crystalline Pt3Sb on amorphous ZrO2 | ML-r2SCAN (remark: a learned potential made the glass) | work of adhesion Wad for rigid separation 0.8 J/m2
O-terminated diamond(111)–Hf2Ga interface | ML-r2SCAN with HSE06 band edges (remark: this method failed a lab check) | electron barrier height 3.2 eV
Ba4Sc4Ga3Pd (P4/nmm) | ML-r2SCAN | rigidity modulus 15 GPa
Cs2Zr4Se5 (P3m1), (0001) facet | ML-r2SCAN+rVV10 | surface energy σ 0.3 J/m2
a-SiO2/a-HfO2 (oxide layer: 50% Ac + 50% V) | ML-r2SCAN (remark: a learned potential made the glass; this method failed a lab check; the HfO2 is largely crystalline) | Vth change -0.41 V
HgZnSeS (R3m), neutral Se vacancy (V_Se), in the selenium-rich limit | ML-r2SCAN+rVV10 | ΔEf 1.5 eV
MgGa5O8 (P4_332), (311) facet | ML-r2SCAN | surface energy σ 0.7 J/m2
SrLaAgAu (Amm2) | ML-r2SCAN, quasi-harmonic to first order | average linear CTE at 300 K (r2SCAN) 16 ppm/°C
Rb2GaCuH2Cl8 (P1) | ML-r2SCAN+rVV10 | conduction-band effective mass 1.5 mₑ
glassy Zr54Te31Se15 (at.%) | ML-r2SCAN with HSE06's shift (remark: a learned potential made the glass; this method failed a lab check) | predicted Tauc band gap 2.2 eV
Cu(111) on Mo2N(100) (anti-anatase structure) | ML-r2SCAN+rVV10 (remark: this method failed a lab check) | W_sep 3.1 J/m2
Cd4PS2Cl (I-4) | ML-r2SCAN+rVV10 | hole effective mass 1.1 mₑ
Si0.96875Sn0.03125/Ge heterojunction, pseudomorphic on Si0.875Ge0.125(001) | ML-HSE06+SOC (remark: this method failed a lab check) | barrier height for electrons going from Si0.96875Sn0.03125 to Ge 0.4 eV
amorphous Sb20Ge13Se48Te19 | ML-r2SCAN+rVV10 (remark: a learned potential made the glass) | Young's modulus 18 GPa
LiCdZnAs3 (P-3m1), (11-22) facet | ML-r2SCAN+rVV10 | surface energy σ 0.6 J/m2
TiMn15Pd16 (Fm-3m) | ML-r2SCAN | rigidity modulus 58 GPa
Pd7Sb (Fm-3m) | ML-r2SCAN | predicted band gap Eg 0.0 eV
tetragonal BaSrTi2O6(110) [perovskite (100)] with a cubic MgAg(100) overlayer | ML-r2SCAN+rVV10 with HSE06 band edges (remark: this method failed a lab check) | electron barrier height 0.1 eV
AgB2C4O16 (P-1) | ML-r2SCAN and HSE06 | electronic dielectric constant 3.0
Al0.125Ga0.875As/In0.125Al0.875As heterojunction, pseudomorphic on AlP0.625Sb0.375(001) | ML-HSE06+SOC (remark: this method failed a lab check) | barrier height for electrons going from Al0.125Ga0.875As to In0.125Al0.875As 0.2 eV
crystalline Ta3HfN4/amorphous Al2O3 stack | ML-r2SCAN (remark: a learned potential made the glass; this method failed a lab check) | gate electrode EWF 4.7 eV
Ca3W2O9 (C2/c) | ML-r2SCANh | static relative permittivity 51
Lu4C2SiTe (P-6m2) | ML-r2SCAN | rigidity modulus 67 GPa
Mg6Be2As3PO18 (P-1) | ML-r2SCAN | mean κ_lat at 300 K with no phonon–isotope scattering (r2SCAN phonon BTE) 9 W/m·K
Na3Ag4Au2F9 (Pmmn) | ML-HSE06 | electronic dielectric constant 3.1
trigonal Mg4Ta2O9(0001) with a cubic HfIr3(100) overlayer | ML-r2SCAN+rVV10 with HSE06 band edges (remark: this method failed a lab check) | electron barrier height 1.5 eV
β-Al0.75In0.25GaO3/β-Al0.5Ga1.5O3 on β-Ga2O3(−201) | an ML model of a dielectric-dependent hybrid+SOC (remark: this method failed a lab check) | barrier height for holes going from β-Al0.75In0.25GaO3 to β-Al0.5Ga1.5O3 0.1 eV
CaY2CBi (P4/mmm) | ML-PBEsol | bulk modulus B 72 GPa
Mg2Al2O5 (Pbca) | ML-r2SCAN | mean κ_lat at 300 K with no phonon–isotope scattering (r2SCAN phonon BTE) 10 W/m·K
trigonal MgBr2(0001)/cubic HfO2(110), lattice match 2 | ML-r2SCAN+rVV10 with HSE06 band edges | barrier height for holes going from MgBr2 to HfO2 -1.7 eV
TlCr2Cu2AgO9 (P-1) | ML-HSE06 | predicted band gap Eg 2.4 eV
Y3Re/amorphous HfO2 stack | ML-r2SCAN (remark: a learned potential made the glass; this method failed a lab check) | gate electrode EWF 3.3 eV